Approximate values: calculated results with some random noise added.

The mean segregation energy ΔE_seg per point defect for the Σ13(320) Mo GB with S_Mo at the tight site (2× cell), according to approximate r²SCAN, is -2.00 eV.
In the case of magnesium occupying Ge or Si lattice sites at the interface of Si₀.₇₅Ge₀.₂₅ on (001)-oriented silicon (areal density 1.69 × 10¹⁴ cm⁻²) (remark: the alloy is an ordered stand-in), the segregation energy from bulk Si from approximate HSE is -0.3 eV.
The approximate HSE functional places the metastable transition level ε(+/0) measured down from the CBM for the N_O defect in monoclinic ZrO₂ (P2₁/c, monoclinic) at about 2.97 eV.
With the approximate r²SCAN functional, the solute energy within Al₀.₂₅Ga₀.₇₅As referenced to that within GaAs for O in place of As at the interface of Al0.25Ga0.75As on GaAs(001) (1.56×10¹⁴ per cm²) works out to about -0.5 eV.
For the transition level ε(5+/3+) measured from the VBM for Cl_O–Oᵢ in monoclinic ZrO₂ (remark: Cl_O–O_i(+5) has rearranged away from the named sites; the host may rearrange around Cl_O–O_i(+5); Cl_O–O_i(+5) may not be converged; Cl_O–O_i(+3) has rearranged away from the named sites), the approximate PBE0 value is 0.9 eV.
Q: What is the approximate r²SCAN with HSE06 band edges Schottky barrier to the valence band for crystalline Ag₃Ru/a-Al₂O₃, with 2 O/nm² at the interface (remark: a learned potential made the glass; doubtful)? A: about 3.2 eV.
Approximate HSE | nitrogen occupying Ge or Si lattice sites at the interface of Si₀.₇₅Ge₀.₂₅ on (110)-oriented silicon (areal density 1.19 × 10¹⁴ cm⁻²) (remark: another sort of site lies lower; the alloy is an ordered stand-in) | E(solute at interface) − E(solute in bulk Si₀.₇₅Ge₀.₂₅) | about 0.05 eV
